Estimates from a network trained on simulations for real and hypothetical materials (not calculations)

ML-DFT-HSE06 gives W$_3$Bi$_3$Al$_2$ScO$_{18}$ (space group P2$_1$/m) a refr. index of 2.1.

ML-PBEsol+U predicts that CoZnCa$_3$O$_6$ (space group Cc) has a refr. index of 2.5.

ML-HSE06, on the structure from r2SCAN+U, of the electrons alone, at long wavelengths gives TmFeO$_3$ (space group Cc) a refr. index of 2.2.

ML-r2SCANh, of the electrons alone, at long wavelengths predicts that Mo$_6$Ti$_3$Mg$_2$O$_{24}$ (space group I-4m2) has a refr. index of 2.3.

ML-DFT-r2SCAN gives lithium indium double molybdate (space group C2/c) a refr. index of 2.2.

ML-r2SCAN and r2SCAN+rVV10 predicts that PIrPtSe$_6$ (space group P2$_1$) has a refr. index of 3.7.

ML-r2SCAN and r2SCAN+rVV10 predicts that Hf$_3$Ba$_4$S$_{10}$ (space group Pc) has a refr. index of 2.6.

ML-DFT-r2SCAN predicts that Mg4Te3Pt4SO24 (space group P-31c) has a refr. index of 2.2.

ML-r2SCAN, of the electrons alone, at long wavelengths predicts that Ba2Hf3O8 (space group P4bm) has a refr. index of 2.0.

ML-r2SCAN+U and HSE06 gives MnLiNa$_2$F$_5$ (space group Ima2) a refr. index of 1.40.

ML-DFT-HSE06 predicts that bismuth orthoborate (space group P2$_1$/c) has a refr. index of 2.0.

ML-DFT-HSE06 predicts that FeBaF$_5$ (space group P2$_1$/c) has a refr. index of 1.56.

ML-DFT-r2SCAN gives SrSiOSe2 (space group P21) a refr. index of 2.0.

ML-DFT-r2SCAN predicts that CaP2O6 (space group C2/c) has a refr. index of 1.55.

ML-r2SCAN, of the electrons alone, at long wavelengths predicts that ZnBiO$_2$I (space group I4mm) has a refr. index of 2.4.

ML-DFT-HSE06 predicts that Hf$_2$CaO$_5$ (space group Pmmn) has a refr. index of 1.9.

ML-DFT-HSE06 gives AgBAs2O7 (space group P21) a refr. index of 1.7.

ML-DFT-r2SCAN predicts that yttrium(III) nitride (space group Fm-3m) has a refr. index of 3.1.

ML-DFT-r2SCAN gives Ca$_2$P$_2$Se$_6$ (space group P2$_1$/c) a refr. index of 2.5.

ML-DFT-HSE06 gives monoclinic FeMoO₄F (space group C2/c) a refr. index of 2.0.

ML-DFT-r2SCAN predicts that In$_{16}$ZnSr$_{15}$O$_{40}$ (space group P1) has a refr. index of 2.0.

ML-DFT-HSE06 gives sodium indium double tungstate (space group C2/c) a refr. index of 2.0.

ML-PBEsol+U gives RhZnSr$_2$O$_6$ (space group P2$_1$) a refr. index of 3.5.

ML-DFT-r2SCAN predicts that YGeBO5 (space group P31) has a refr. index of 1.8.